Estimates, from a fitted model

Columns: ML-estimated heat of formation [eV/atom]; ML-estimated highest Γ-point phonon frequency [cm^-1]
PdC = 0.23 1075
Pd3Sb2S2 = -0.47 319
NaLuF4 (No. 174) = -3.97 449
Sb11Os4 = -0.18 236
Mg4Cr6CO15 = -2.55 996
LiCuN = -0.17 780
MgH8WO8 = -1.49 3052
Ba2GeO4 = -2.83 765